Estimates, from a fitted model

For each compound: ML-estimated lattice constant c [Å]; ML-estimated room-temperature thermal conductivity [W/mK]
SrZnSbF (P4/nmm) is 9.15, 1.61
I3Sn (P63/mcm) is 15.41, 0.58
tetragonal K2HgTe4Sn (I-42m) is 7.09, 0.54
tetragonal InPrTe2O (P4/nmm) is 12.40, 1.13
rhombohedral YCsSe2 (R-3m) is 24.66, 1.83
rhombohedral Pt7Hg2Cu4 (R-3m) is 11.89, 71
MnNiAs (P-62m) is 3.974, 6.1
tetragonal Sn2Al4TaSm2 (I4/mmm) is 14.16, 17.1
Eu(AlZn)2 (I4/mmm) is 11.60, 35.1
tetragonal MnBaPN (P4/nmm) is 9.46, 3.29
Tl2Ba2ZnO6 (I4/mmm) is 20.50, 1.69
tetragonal CoSr2LiAs2 (P4_2/mnm) is 8.82, 1.47
hexagonal GdB9Co2 (P6/mmm) is 4.857, 25.4
hexagonal Ni8Ca3Ge4 (P6_3mc) is 8.23, 18.4
tetragonal BiNdS (P4/nmm) is 9.23, 12.9
tetragonal Co2NaSb2 (I4/mmm) is 12.76, 12.9
Fe5Ge12S12 (P6/mmm) is 8.56, 2.08
tetragonal InCrGd (I4/mmm) is 6.87, 4.54
Bi2Se0.931Br0.049S0.74Te1.22 (R-3m) is 35.33, 0.60
hexagonal Eu0.01Gd0.99H3O3 (P6_3/m) is 3.676, 3.29
hexagonal In2P3H3Se9 (P6_3/m) is 8.78, 1.40
tetragonal Tl5Se0.08Te2.92 (I4/mcm) is 12.85, 1.16